Estimated by a model fitted to DFT

Calculations on iron incorporated on the titanium sublattice complexed with an oxygen vacancy defect in rutile titanium dioxide in P42/mnm, #136 with surrogate hybrid DFT (HSE06) (remark: shallow levels aren't counted) yield a transition level (+4/+3) below Ec of 3.14 eV.
Calculations on gallium incorporated on the hafnium sublattice complexed with zirconium incorporated on the hafnium sublattice in zircon-type hafnium silicate with surrogate hybrid DFT (HSE06) (remark: shallow levels aren't counted) yield an acceptor level (0/-1) below Ec of 6.55 eV.
Calculations on gallium incorporated on the lanthanum sublattice complexed with indium incorporated on the lanthanum sublattice in hexagonal lanthanum oxide with surrogate hybrid DFT (HSE06) (remark: shallow levels aren't counted) yield a donor ionization energy (+1/0) of 4.8 eV.
Calculations on aluminum incorporated on the indium sublattice complexed with the copper interstitial in bixbyite indium oxide with ML-estimated hybrid DFT (HSE06) (remark: shallow levels aren't counted) yield a triple donor level (+3/+2) below Ec of 2.37 eV.